## amorphous SiO2/HfO2 with an oxide layer of 75% La and 25% P
ML-DFT-r2SCAN results
remark: a learned potential made the glass; this method failed a lab check; the HfO2 is largely crystalline
shift in threshold voltage: -0.558 V

## SiO2/HfO2 (amorphous, oxide dipole layer with Ca/Tc = 50/50)
ML-DFT-r2SCAN results
remark: a learned potential made the glass; this method failed a lab check; the HfO2 is largely crystalline
shift in threshold voltage: -0.570 V

## SiO2/HfO2 (amorphous, oxide dipole layer with Ac/Ge = 50/50)
ML-DFT-r2SCAN results
remark: a learned potential made the glass; this method failed a lab check; the HfO2 is largely crystalline
shift in threshold voltage: -0.412 V

## amorphous SiO2/HfO2 stack with an oxide layer whose cations are 50% barium and 50% vanadium at a combined areal density of 3.6×10¹⁴ cm⁻²
ML-DFT-r2SCAN results
remark: a learned potential made the glass; this method failed a lab check; the HfO2 is largely crystalline
shift in threshold voltage: -0.775 V